Surrogate-model predictions

diamond cubic Si in Fd-3m, Ag on Si's site next to interstitial F
functional: ML-HSE
binding energy for neutral pair from neutral constituents (positive = bound): 1.47 eV

2H-WSe<sub>2</sub>, N incorporated on the Se sublattice complexed with Mg incorporated on the W sublattice
functional: ML-estimated HSE
binding energy for E<sub>F</sub> = E<sub>v</sub> + E<sub>g</sub>/2 (positive = bound): 0.13 eV

C in Fd-3m, Al on C's site next to H on C's site
functional: ML-predicted HSE
binding energy for (Al<sub>C</sub>-H<sub>C</sub>)[0] formed from Al<sub>C</sub>[+] + H<sub>C</sub>[−] (positive = bound): 4.81 eV

cuprite Cu<sub>2</sub>O, H in an interstitial position complexed with Si incorporated on the Cu sublattice
functional: surrogate HSE
binding energy for neutral pair from neutral constituents (positive = bound): 1.25 eV

alpha-Al<sub>2</sub>O<sub>3</sub>, In incorporated on the Al sublattice complexed with Cl incorporated on the O sublattice
functional: surrogate HSE
binding energy for (Cl<sub>O</sub>-In<sub>Al</sub>)[+] formed from Cl<sub>O</sub>[+] + In<sub>Al</sub>[0] (positive = bound): 0.19 eV

baddeleyite-type HfO<sub>2</sub>, Zr incorporated on the Hf sublattice complexed with Li incorporated on the Hf sublattice
functional: ML-HSE
binding energy for (Li<sub>Hf</sub>-Zr<sub>Hf</sub>)[−] formed from Li<sub>Hf</sub>[−] + Zr<sub>Hf</sub>[0] (positive = bound): 0.07 eV

cubic Y2O3 in Ia-3, C on O's site next to interstitial vanadium (V, which isn't a vacancy)
functional: ML-predicted HSE
binding energy for n-type limit, E<sub>F</sub> = E<sub>c</sub> (positive = bound): 0.51 eV

MgO in Fm-3m, No. 225, S incorporated on the O sublattice complexed with P incorporated on the Mg sublattice
functional: ML-estimated HSE
binding energy for E<sub>F</sub> = E<sub>v</sub> + E<sub>g</sub>/2 (positive = bound): 1.11 eV

wurtzite GaN, W incorporated on the Ga sublattice complexed with Fe incorporated on the Ga sublattice
functional: ML-HSE
binding energy for (Fe<sub>Ga</sub>-W<sub>Ga</sub>)[3+] formed from Fe<sub>Ga</sub>[0] + W<sub>Ga</sub>[3+] (positive = bound): -0.05 eV

hexagonal La2O3 in P-3m1, I on O's site next to Zr on La's site
functional: surrogate HSE
binding energy for (I<sub>O</sub>-Zr<sub>La</sub>)[6+] formed from I<sub>O</sub>[5+] + Zr<sub>La</sub>[+] (positive = bound): 0.48 eV

β-SiC, K incorporated on the Si sublattice complexed with a C antisite on the Si site
functional: surrogate HSE
binding energy for (C<sub>Si</sub>-K<sub>Si</sub>)[+] formed from C<sub>Si</sub>[0] + K<sub>Si</sub>[+] (positive = bound): 1.36 eV

zinc-blende GaAs in F-43m, Sc on Ga's site next to interstitial F
functional: ML-HSE
binding energy for neutral pair from neutral constituents (positive = bound): 0.4 eV

2H-AlN, Mg incorporated on the Al sublattice complexed with Ba incorporated on the Al sublattice
functional: estimated HSE
binding energy for neutral pair from neutral constituents (positive = bound): 1.15 eV

cubic BAs in F-43m, No. 216, Fe in an interstitial position complexed with Be incorporated on the B sublattice
functional: estimated HSE
binding energy for E<sub>F</sub> = E<sub>v</sub> + E<sub>g</sub>/2 (positive = bound): 0.85 eV

alpha-SnO in P4/nmm, No. 129, C in an interstitial position complexed with Cl incorporated on the O sublattice
functional: ML-estimated HSE
binding energy for E<sub>F</sub> = E<sub>v</sub> + E<sub>g</sub>/2 (positive = bound): -0.22 eV

anatase (TiO<sub>2</sub>), N incorporated on the O sublattice complexed with I incorporated on the O sublattice
functional: estimated HSE
binding energy for (I<sub>O</sub>-N<sub>O</sub>)[0] formed from I<sub>O</sub>[+] + N<sub>O</sub>[−] (positive = bound): 0.09 eV

Si2N2O in Cmc21, F on O's site next to interstitial K
functional: estimated HSE
binding energy for p-type limit, E<sub>F</sub> = E<sub>v</sub> (positive = bound): -0.64 eV

beta-Ga2O3 in C2/m, Fe on Ga's site next to interstitial Co
functional: ML-HSE
binding energy for (Fe<sub>Ga</sub>-Co<sub>i</sub>)[+] formed from Fe<sub>Ga</sub>[0] + Co<sub>i</sub>[+] (positive = bound): 0.18 eV

α-quartz SiO2 in P3221, F on O's site next to interstitial Li
functional: ML-predicted HSE
binding energy for (F<sub>O</sub>-Li<sub>i</sub>)[0] formed from F<sub>O</sub>[−] + Li<sub>i</sub>[+] (positive = bound): 1.76 eV

BN in F-43m, As on B's site next to Li on B's site
functional: estimated HSE
binding energy for (As<sub>B</sub>-Li<sub>B</sub>)[+] formed from As<sub>B</sub>[2+] + Li<sub>B</sub>[−] (positive = bound): 1.98 eV

HfZrO<sub>4</sub> in Pc, No. 7, Ga incorporated on the O sublattice complexed with As incorporated on the Hf sublattice, an ordered alloy
functional: surrogate HSE
binding energy for (As<sub>Hf</sub>-Ga<sub>O</sub>)[6+] formed from As<sub>Hf</sub>[+] + Ga<sub>O</sub>[5+] (positive = bound): 0.43 eV

InGaZnO<sub>4</sub> in P2/m, No. 10, Sr incorporated on the In sublattice complexed with Ge incorporated on the Ga sublattice, an ordered alloy
functional: surrogate HSE
binding energy for p-type limit, E<sub>F</sub> = E<sub>v</sub> (positive = bound): -0.14 eV

alpha-Ge, substitutional Te complexed with substitutional P
functional: surrogate HSE
binding energy for (P<sub>Ge</sub>-Te<sub>Ge</sub>)[2+] formed from P<sub>Ge</sub>[+] + Te<sub>Ge</sub>[2+] + e⁻ (positive = bound): -0.26 eV

CuAu-type InGaAs<sub>2</sub>, Sr incorporated on the Ga sublattice complexed with Al incorporated on the In sublattice, an ordered alloy
functional: surrogate HSE
binding energy for (Al<sub>In</sub>-Sr<sub>Ga</sub>)[0] formed from Al<sub>In</sub>[0] + Sr<sub>Ga</sub>[0] (positive = bound): 0.26 eV